Estimates from a network trained on simulations for materials that may not exist:

When the dilute limit of Sb doping in Sn (tin) in I41/amd is calculated with ML-r2SCAN, the solution enthalpy referenced to the pure solute element is 0.2 eV.
We ran ML-r2SCAN on the dilute limit of Y doping in Ru (ruthenium) in I41/amd and found that its solution enthalpy referenced to the pure solute element is 1.1 eV.
When a dilute Mg solute in Ir in Fm-3m is calculated with ML-r2SCAN, the solution enthalpy referenced to the pure solute element is -0.8 eV.
When the dilute limit of Ti doping in body-centered cubic niobium is calculated with ML-r2SCAN, the solution enthalpy referenced to the pure solute element is 0.2 eV.